Neural-network predictions (not calculations):

According to ML-r2SCAN with HSE06 band edges, Mg(Nb) in Mg2 Nb2 O7 (#2) (remark: further charges may be stable) has a (0/+1) defect level above the top of the valence band of 1.39 eV.
At the ML-HSE level, Hᵢ in Ba1 O3 Ti1 (#20) (remark: further charges may be stable) shows a (0/+1) defect level above the top of the valence band of 3.51 eV.
At the ML-DD-RSH-CAM level, V(P) in Mg3 P2 (#164) (remark: further charges may be stable) shows a (0/+1) defect level above the top of the valence band of 1.96 eV.
According to ML-r2SCAN+rVV10 with HSE06 band edges, V(Bi) in Bi1 Fe1 Zr1 (#216) (remark: further charges may be stable) has a (0/+1) defect level above the top of the valence band of 0.59 eV.
At the ML-DD-RSH-CAM level, Seᵢ in Ge1 Sb1 Se1 (#52) (remark: further charges may be stable) shows a (0/+1) defect level above the top of the valence band of 0.48 eV.
According to ML-HSE, Pᵢ in Mg1 Na1 P1 (#129) (remark: further charges may be stable) has a (0/+1) defect level above the top of the valence band of 0.92 eV.
At the ML-HSE level, Sn(Nb) in Ca6 Nb4 O18 Sn1 (#166) (remark: further charges may be stable) shows a (0/+1) defect level above the top of the valence band of 0.44 eV.
At the ML-DD-RSH-CAM level, Cl(S) in Hf1 S5 Sc2 (#12) (remark: further charges may be stable) shows a (0/+1) defect level above the top of the valence band of 2.18 eV.